Rough figures, taken from calculations and perturbed at random.

If approximate r2SCAN+rVV10 with HSE06 band edges is used for trigonal Te(10-10) deposited on hexagonal KSnAs(10-10), the resulting valence-band offset (Te minus KSnAs) is -0.1 eV.
The approximate r2SCAN+rVV10 with HSE06 band edges result for the valence-band offset (GeSb2Te4 minus GaGeTe) of rhombohedral GeSb2Te4(0001) deposited on rhombohedral GaGeTe(0001) is about 0.53 eV.
For P4/nmm BaHCl(001) on P4/nmm BaHI(001), the valence-band offset (BaHCl minus BaHI) at the approximate r2SCAN+rVV10 with HSE06 band edges level of theory is -0.86 eV.
Our approximate r2SCAN+rVV10 with HSE06 band edges estimate of the valence-band offset (Si3Ge minus CsH) for P-4m2 Si3Ge(112) [diamond structure (110)] on Fm-3m CsH(110) is 1.20 eV.
Approximate r2SCAN+rVV10 with HSE06 band edges predicts the valence-band offset (HfZrO4 minus SiO2) for monoclinic HfZrO4(001) [ferroelectric hafnia (100)] deposited on SiO2(001) [P41212] to be 0.9 eV.
The table lists the approximate r2SCAN+rVV10 with HSE06 band edges valence-band offset (Sm2O2Te minus ZrSiO4) for tetragonal Sm2O2Te(101) deposited on tetragonal ZrSiO4(100) (remark: 4f levels left out) as about 3.46 eV.
Checked the approximate r2SCAN+rVV10 with HSE06 band edges valence-band offset (Ge4As2Te7 minus BaMg2Sb2) for rhombohedral Ge4As2Te7(0001) deposited on trigonal BaMg2Sb2(0001) and got about -0.25 eV.
This section concerns orthorhombic CaZrO3(010) deposited on cubic GaP(110), whose valence-band offset (CaZrO3 minus GaP) in approximate r2SCAN+rVV10 with HSE06 band edges is -2.9 eV.
Estimated valence-band offset (AgAuF4 minus BaCu2O2) for tetragonal AgAuF4(112) deposited on tetragonal BaCu2O2(112) (approximate r2SCAN+rVV10 with HSE06 band edges): -0.67 eV.
[approximate r2SCAN+rVV10 with HSE06 band edges] The valence-band offset (BeTe minus Cu2HgSiSe4) for F-43m BeTe(111)B on Pmn21 Cu2HgSiSe4(010) is 0.20 eV.
Evaluating the valence-band offset (MgO minus InSe) for cubic MgO(100) deposited on InSe(0001) [P-6m2] with approximate r2SCAN+rVV10 with HSE06 band edges gives about -0.79 eV.
Entry for Fd-3m ZnGa2O4(100) on Amm2 BaTiO3(100): approximate r2SCAN+rVV10 with HSE06 band edges valence-band offset (ZnGa2O4 minus BaTiO3) = -1.35 eV.
